# Properties predicted by machine learning (not simulated directly)

ML-r²SCAN run on MgSnZn4 in Pmmm finished: mean atomic volume = 17.9 A^3/atom
ML-r²SCAN run on CoLa4Pd in P4/mcc finished: mean atomic volume = 27.7 A^3/atom
ML-r2SCAN+rVV10 run on O5PtSSn in Ibam finished: mean atomic volume = 13.9 A^3/atom
ML-r2SCAN+U run on C2FeO6Sr in R-3m finished: mean atomic volume = 11.6 A^3/atom
ML-r2SCAN+U run on CoGeF4 in P63/m finished: mean atomic volume = 14.2 A^3/atom
ML-r²SCAN run on PdPtZr6 in I4/mmm finished: mean atomic volume = 20.7 A^3/atom
ML-r²SCAN run on Li2N4WZr in Pmn21 finished: mean atomic volume = 12.3 A^3/atom
ML-r2SCAN+rVV10 run on Hg3LaS6Sc in R-3c finished: mean atomic volume = 25.0 A^3/atom
ML-r²SCAN run on AgAs2Ga3Se2 in I-4 finished: mean atomic volume = 24.1 A^3/atom
ML-r²SCAN run on AgF7Hg2 in P-1 finished: mean atomic volume = 15.0 A^3/atom
ML-revTPSS run on Au6NiPd4 in C2/m finished: mean atomic volume = 15.8 A^3/atom
ML-r²SCAN run on Zr4AuAs in P4/mcc finished: mean atomic volume = 20.5 A^3/atom
ML-r2SCAN+rVV10 run on H3LaPt in R3 finished: mean atomic volume = 12.2 A^3/atom
ML-r2SCAN+rVV10 run on Na3Se4V in P-43m finished: mean atomic volume = 30.7 A^3/atom
ML-r2SCAN+U run on KLiO3Pu in P21/m finished: mean atomic volume = 15.4 A^3/atom
ML-r2SCANh run on Cu2MnZrS4 in I-42m finished: mean atomic volume = 20.5 A^3/atom